These calculated values have been blurred a little, so none is exact

Crystal  Symmetry  Case  Method  Remark  (-/0) CTL above the VBM [eV]
monoclinic HfO2  P21/c  Ba on Hf's site next to Sc on Hf's site  approximate HSE  the host may rearrange around Ba_Hf–Sc_Hf(0); the host may rearrange around Ba_Hf–Sc_Hf(-1)  0.68